Surrogate-model predictions

We ran ML-r2SCAN+rVV10 on magnesium germanide (111) [Fm-3m] with a silver(111) [Fm-3m] overlayer (remark: this method failed a lab check: work of separation) and found that its work of separation is 1.24 J m⁻².
We ran ML-r2SCAN+rVV10 on hafnium oxide (100) [P4<sub>2</sub>/nmc] with an YPt<sub>3</sub>(110) [Pm-3m] overlayer (remark: this method failed a lab check: work of separation) and found that its work of separation is 1.66 J m⁻².
We ran ML-r2SCAN+rVV10 on R-3m NaHF2(01-12) on Pnnm In4Se3(010) and found that its work of separation is 0.18 J m⁻².
When InGaO<sub>3</sub>(11-20) [P6<sub>3</sub>/mmc] with a silver(100) [Fm-3m] overlayer is calculated with ML-r2SCAN+rVV10 (remark: this method failed a lab check: work of separation), the work of separation is 1.26 J m⁻².